These calculated values have been blurred a little, so none is exact

cuprite Cu2O, F on interstitial sites in charge state -1 by approximate r2SCAN (remark: The lowest form's or the saddle's largest moves, in the smaller cell and then in HSE06, add up to over 0.8 Å, so HSE06's value is less sure) → migration energy (in all three dimensions) 0.39 eV
rhombohedral LaAlO3 [R-3c], Si atom occupying an Al site paired with a V_O vacancy by approximate HSE06 → defect-pair binding energy for Si_Al(+1) + v_O(+1) → Si_Al–v_O(+2) 0.06 eV
monoclinic ZrO2, Cl on O's site next to interstitial H by approximate HSE06 → neutral-state association energy 2.67 eV
zinc-blende ZnSe, mobile interstitial S with charge 0 by approximate HSE06 → hopping barrier for long-range diffusion (in all three dimensions) 0.53 eV
AlAs [F-43m], Te hopping via vacancies, zinc-blende, on As's site, paired with a vacancy of As, charge 0 by approximate HSE06 → diffusion barrier (in all three dimensions) 2.04 eV
monoclinic HfO2, Y at a Hf site beside Sn substituting for Hf by approximate HSE06 → transition level above valence band (+1/0) 0.06 eV
Si2N2O [Cmc21], nearest-neighbour pair of the N monovacancy and interstitial H by approximate HSE06 (remark: v_N–H_i(+4) may not be converged; v_N–H_i can rearrange into a lower defect; at or just beyond a band edge in HSE06) → ε(+4/+2) referenced to the valence band edge -0.6 eV
4H-SiC, nearest-neighbor pair of Be replacing a Si atom and Al in place of one Si atom by approximate HSE06 → stabilization energy of the pair in Al_Si(0) + Be_Si(0) → Al_Si–Be_Si(0) -0.06 eV
wurtzite GaN, C_N-Ge_Ga complex by approximate HSE06 → neutral complex dissociation energy 3.66 eV
zinc-blende SiGe [F-43m], nearest-neighbor pair of a H atom at an interstitial site and a Sb_Si substitution, an ordered alloy by approximate HSE06 (remark: Sb_Si–H_i(0) can rearrange into a lower defect; Sb_Si–H_i can rearrange into a lower defect) → binding energy, neutral complex from neutral partners 1.22 eV
rock-salt MgO, Li_Mg-Na_Mg complex by approximate HSE06 → defect-pair binding energy for Li_Mg(-1) + Na_Mg(-1) → Li_Mg–Na_Mg(-2) -0.72 eV
zinc-blende GaAs, Cu at a Ga site paired with a V_As vacancy by approximate HSE06 (remark: v_As can rearrange into a lower defect) → binding energy when E_F lies at the valence band's top 1.62 eV
zinc-blende ZnS [F-43m], Cl at a S site next to a V_S vacancy by approximate HSE06 → binding energy of the +1 complex -0.05 eV
alpha-quartz SiO2 [P3221], one Cu atom in an interstitial position adjacent to C substituting for Si by approximate HSE06 (remark: C_Si–Cu_i can rearrange into a lower defect) → transition level above valence band (+2/+1) 2.15 eV
2H-WSe2 [P63/mmc], nearest-neighbor pair of O in place of one Se atom and N at a Se site by approximate HSE06 → thermodynamic 0/-1 level above the valence band 0.28 eV
bixbyite In2O3 [Ia-3], Mg_In-Zn_In complex by approximate HSE06 (remark: the host may rearrange around Mg_In–Zn_In(+1); the host may rearrange around Mg_In(+1); the host may rearrange around Zn_In(+1)) → binding energy (positive if they attract) (Fermi level at the host's own trapped hole's level) 0.93 eV